Approximate values: calculated results with some random noise added.

For a system consisting of Zn_{Ga}–Si_{As} in gallium(III) arsenide (GaAs), the approximate r2SCAN meta-GGA lowest energy found relative to the nearest pair (charge -2, 4.7 Å apart) is -0.2 eV.
As for Sr_{Hf}–N_{O} in ferroelectric orthorhombic hafnium dioxide, the lowest energy found relative to the nearest pair (charge -3, 4.16 Å apart) with approximate r2SCAN meta-GGA comes out at about -0.43 eV.
Approximate r2SCAN meta-GGA lowest energy found relative to the nearest pair (charge +3, 3.79 Å apart) for Si_{Zn}–Cl_{O} in zinc(II) oxide (ZnO): -0.72 eV.
With the approximate r2SCAN meta-GGA functional, the lowest energy found relative to the nearest pair (charge +2, 4.61 Å apart) for Al_{Zn}–Al_{Zn} in indium gallium zinc oxide (InGaZnO₄) (P2/m, #10, ordered alloy phase) works out to about -0.19 eV.
Q: What is the approximate r2SCAN meta-GGA lowest energy found relative to the nearest pair (charge -2, 5.45 Å apart) for Zn_{Ga}–Mg_{Ga} in gallium(III) phosphide (GaP)? A: about -0.13 eV.
According to approximate r2SCAN meta-GGA, the lowest energy found relative to the nearest pair (charge 0, 4.24 Å apart) for V_{Sn}–V_{O} in romarchite (stannous oxide) equals about 0.93 eV.
The predicted lowest energy found relative to the nearest pair (charge 0, 4.03 Å apart) for Si_{In}–N_{O} in bixbyite indium sesquioxide, using approximate r2SCAN meta-GGA, is about 0.16 eV.
With exchange and correlation described by approximate r2SCAN meta-GGA, the lowest energy found relative to the nearest pair (charge 0, 4.01 Å apart) for B_{Ge}–As_{Ge} in germanium (Ge) is -0.12 eV.
Here the lowest energy found relative to the nearest pair (charge +2, 3.92 Å apart) for V_{O}–Ti_{Hf} in monoclinic hafnium dioxide (P2₁/c, #14) is given by approximate r2SCAN meta-GGA as 0.52 eV.
We consider V_{O}–Mg_{Al} in rhombohedral lanthanum aluminum oxide (R3̄c, #167), for which the approximate r2SCAN meta-GGA lowest energy found relative to the nearest pair (charge +1, 4.14 Å apart) is about 0.1 eV.
Approximate r2SCAN meta-GGA puts the lowest energy found relative to the nearest pair (charge -2, 3.85 Å apart) for Mg_{Al}–Ca_{Al} in α-aluminium oxide (R3̄c, #167) at about -0.05 eV.
The approximate r2SCAN meta-GGA value of the lowest energy found relative to the nearest pair (charge -2, 4.19 Å apart) for Ca on Y's site next to N on O's site in cubic Y2O3 (Ia-3) is about -0.37 eV.
The lowest energy found relative to the nearest pair (charge 0, 4.31 Å apart) for Sr on Zr's site next to a vacancy of O in monoclinic ZrO2 (P21/c), according to approximate r2SCAN meta-GGA, is 1.07 eV.
According to approximate r2SCAN meta-GGA, the lowest energy found relative to the nearest pair (charge -1, 5.45 Å apart) for V_{Si}–B_{Si} in elemental silicon (Si) equals about 0.30 eV.
